Machine-learning estimates, not calculations

ML-estimated r2SCAN+rVV10 gives tetragonal Ir3Si(101)/orthorhombic GdAlO3(110) (remark: this method failed a lab check: work of separation) an interfacial work of separation of 1.7 J m⁻². ML-estimated r2SCAN+rVV10 gives hexagonal Zr5Si3(0001)/trigonal HfTe2(0001) an interfacial work of separation of 1.6 J m⁻². ML-estimated r2SCAN+rVV10 predicts that cubic TiN(100)/cubic PbTe(100) (remark: this method failed a lab check: work of separation) has an interfacial work of separation of 0.6 J m⁻². ML-estimated r2SCAN+rVV10 gives cubic Nb3Sn(111)/tetragonal TiGa3(001) an interfacial work of separation of 3.3 J m⁻². ML-estimated r2SCAN+rVV10 predicts that orthorhombic ZrSi(001)/hexagonal Pr(0001) has an interfacial work of separation of 2.5 J m⁻². ML-estimated r2SCAN+rVV10 gives WC-type ZrTe(10-11)/TaN(11-20) [P-6m2] an interfacial work of separation of 3.8 J m⁻². ML-estimated r2SCAN+rVV10 gives rhombohedral NiS(11-20)/tetragonal Hf3Te2(001) an interfacial work of separation of 0.5 J m⁻². ML-estimated r2SCAN+rVV10 gives Fd-3m LuRh2(100) on Fm-3m Cu(111) an interfacial work of separation of 3.3 J m⁻². ML-estimated r2SCAN+rVV10 predicts that orthorhombic Cu2GeTe3(010)/orthorhombic GeS(100) (remark: this method failed a lab check: work of separation) has an interfacial work of separation of 0.3 J m⁻². ML-estimated r2SCAN+rVV10 gives orthorhombic Sb2Se3(100)/cubic Na2Se(110) an interfacial work of separation of 0.3 J m⁻². ML-estimated r2SCAN+rVV10 gives Pm-3m ThRh3(110) on I41/amd YSi2(001) an interfacial work of separation of 4.8 J m⁻². ML-estimated r2SCAN+rVV10 predicts that TaN(10-10) [P-62m]/orthorhombic CuSe2(010) has an interfacial work of separation of 2.6 J m⁻². ML-estimated r2SCAN+rVV10 gives I4/mmm Y2BiO2(101) on Fm-3m ScSe(100) an interfacial work of separation of 0.7 J m⁻². ML-estimated r2SCAN+rVV10 predicts that a V(110) coating on Si-terminated RuSi(111) (caesium chloride type) (remark: this method has passed no lab check, and failed one on pairs that react) has an interfacial work of separation of 4.5 J m⁻². ML-estimated r2SCAN+rVV10 gives cubic CoSi2(110)/rhombohedral Bi2GeTe4(0001) (remark: this method failed a lab check: work of separation) an interfacial work of separation of 0.9 J m⁻². ML-estimated r2SCAN+rVV10 predicts that hexagonal Ru(10-11)/B2 ThTe(110) has an interfacial work of separation of 3.4 J m⁻². ML-estimated r2SCAN+rVV10 predicts that cubic Laves phase LuIr2(110)/orthorhombic GaO2H(100) (remark: this method failed a lab check: work of separation) has an interfacial work of separation of 1.8 J m⁻². ML-estimated r2SCAN+rVV10 predicts that I-42d CdSnP2(110) on I-42d ZnSnAs2(110) has an interfacial work of separation of 1.6 J m⁻². ML-estimated r2SCAN+rVV10 predicts that tetragonal Ba2HfS4(001)/polar orthorhombic ZrO2(110) has an interfacial work of separation of 1.4 J m⁻². ML-estimated r2SCAN+rVV10 predicts that Fm-3m CaF2(110) on Fm-3m SnTe(110) has an interfacial work of separation of 0.3 J m⁻². ML-estimated r2SCAN+rVV10 gives face-centered cubic Au(111)/orthorhombic HfSi2(010) an interfacial work of separation of 3.1 J m⁻². ML-estimated r2SCAN+rVV10 gives trigonal Ag2F(01-11)/monoclinic Nb6C5(021) an interfacial work of separation of 2.6 J m⁻². ML-estimated r2SCAN+rVV10 predicts that tetragonal CuAlS2(101)/yellow TlI(010) has an interfacial work of separation of 0.3 J m⁻². ML-estimated r2SCAN+rVV10 gives β-Co(111)/rutile-type RuO2(110) an interfacial work of separation of 2.5 J m⁻². ML-estimated r2SCAN+rVV10 predicts that monoclinic Co2Al9(001)/orthorhombic BaAg2(112) has an interfacial work of separation of 1.9 J m⁻². ML-estimated r2SCAN+rVV10 predicts that rhombohedral KLuS2(0001)/trigonal TiS2(0001) has an interfacial work of separation of 0.4 J m⁻². ML-estimated r2SCAN+rVV10 gives P-3m1 ZrTe2(0001) on Amm2 BaTiO3(010) (remark: this method failed a lab check: work of separation) an interfacial work of separation of 0.3 J m⁻². ML-estimated r2SCAN+rVV10 predicts that 3C-Ag(110)/bcc Cs(110) has an interfacial work of separation of 0.8 J m⁻². ML-estimated r2SCAN+rVV10 predicts that B32 LiGa(111)/zircon-type CaCrO4(100) (remark: this method failed a lab check: work of separation) has an interfacial work of separation of 1.3 J m⁻². ML-estimated r2SCAN+rVV10 predicts that Pm-3m SmRh(111) on F-43m ZnTe(111)A (remark: this method failed a lab check: work of separation) has an interfacial work of separation of 1.8 J m⁻². ML-estimated r2SCAN+rVV10 predicts that Al(001) on MoB(112) (α-MoB structure) (remark: this method has passed no lab check, and failed one on pairs that react) has an interfacial work of separation of 3.1 J m⁻². ML-estimated r2SCAN+rVV10 gives R-3m PtCoO2(0001) on Pbca PdS2(001) (remark: this method failed a lab check: work of separation) an interfacial work of separation of 3 J m⁻².